Surrogate-model predictions

| crystal | functional | remark | ideal work of separation [J/m²] |
|---|---|---|---|
| In2O3(0001) (corundum type)/Au(111) interface | ML-predicted r2SCAN+rVV10 | this method failed a lab check: a work of adhesion's change between two substrates | 1.2 |
| cubic CrN(100) on cubic AlAs(110) | ML-predicted r2SCAN+rVV10 | - | 1 |
| cubic BeS(111)B on monoclinic ZrMo2O8(20-1) | ML-predicted r2SCAN+rVV10 | - | 1.2 |
| Fm-3m ScN(100) on P63/mmc CuScO2(10-10) | ML-predicted r2SCAN+rVV10 | - | 1.3 |
| cubic TmIn3(111) on orthorhombic Cu2SnTe3(101) | ML-predicted r2SCAN+rVV10 | - | 1 |
| orthorhombic VB(010) on cubic GaSb(110) | ML-predicted r2SCAN+rVV10 | this method failed a lab check: work of separation | 2.9 |
| Im-3m W(110) on P42/mmc PtS(100) | ML-predicted r2SCAN+rVV10 | this method failed a lab check: work of separation | 2.9 |
| rhombohedral PtCoO2(01-12) on tetragonal AlGaAs2(100) [zincblende (110)] | ML-predicted r2SCAN+rVV10 | this method failed a lab check: work of separation | 1.4 |
| orthorhombic PtGe(011) on tetragonal NbIr(101) | ML-predicted r2SCAN+rVV10 | - | 2.9 |
| cubic HfMo2(111) on hexagonal ThIr5(0001) | ML-predicted r2SCAN+rVV10 | - | 7.4 |
| cubic Rb2Te(111) on cubic Sr3BiN(110) | ML-predicted r2SCAN+rVV10 | - | 0.4 |
| hexagonal CrSb(0001) on rhombohedral Ga2O3(0001) | ML-predicted r2SCAN+rVV10 | this method failed a lab check: work of separation | 1.5 |
| tetragonal BaTe3(001) on tetragonal BaO2(001) | ML-predicted r2SCAN+rVV10 | - | 0.3 |
| cubic ZrW2(100) on cubic Ni(100) | ML-predicted r2SCAN+rVV10 | - | 5 |
| cubic LiGa(111) on rhombohedral B(10-11) | ML-predicted r2SCAN+rVV10 | this method failed a lab check: work of separation | 2.4 |
| cubic DyH2(111) on cubic Rh(111) | ML-predicted r2SCAN+rVV10 | - | 3.3 |
| orthorhombic W2C(101) on tetragonal Ni2B(110) | ML-predicted r2SCAN+rVV10 | - | 4.9 |
| cubic AuZn(110) on trigonal Mg3Sb2(10-11) | ML-predicted r2SCAN+rVV10 | this method failed a lab check: work of separation | 1.2 |
| cubic InAs(100) on cubic LiF(100) | ML-predicted r2SCAN+rVV10 | - | 0.3 |
| monoclinic Bi2O3(010) on trigonal TiS2(0001) | ML-predicted r2SCAN+rVV10 | - | 0.3 |
| calcite-structured MgCO3(10−14)/TiAl(101) interface | ML-predicted r2SCAN+rVV10 | this method failed a lab check: a work of adhesion's change between two substrates | 0.7 |
| tetragonal HfO2(100) on hexagonal Na3As(0001) | ML-predicted r2SCAN+rVV10 | - | 0.8 |
| tetragonal SrMoO4(001) on TiO2(112) (I41/amd) | ML-predicted r2SCAN+rVV10 | - | 1.3 |
| InSe(0001) (P-6m2) on tetragonal SrHCl(001) | ML-predicted r2SCAN+rVV10 | - | 0.2 |
| tetragonal Ti5Si4(100) on rhombohedral KYS2(0001) | ML-predicted r2SCAN+rVV10 | this method failed a lab check: work of separation | 0.4 |
| orthorhombic RuSb2(101) on tetragonal AuBr(001) | ML-predicted r2SCAN+rVV10 | - | 0.4 |
| cubic Nb(111) on cubic VIr3(111) | ML-predicted r2SCAN+rVV10 | - | 4.7 |
| P21/c MoO2(100) on Pm-3m ZrRh3(110) | ML-predicted r2SCAN+rVV10 | - | 2.2 |
| orthorhombic RbO(011) on monoclinic ScNbO4(110) | ML-predicted r2SCAN+rVV10 | - | 0.3 |
| orthorhombic ZrGe(110) on orthorhombic ZrPtGe(100) | ML-predicted r2SCAN+rVV10 | - | 3.3 |
| orthorhombic Zr3AlN(010) on hexagonal NbGe2(0001) | ML-predicted r2SCAN+rVV10 | - | 4.1 |
| hexagonal SrCuAs(10-10) on rhombohedral KSmS2(10-14) | ML-predicted r2SCAN+rVV10 | - | 0.9 |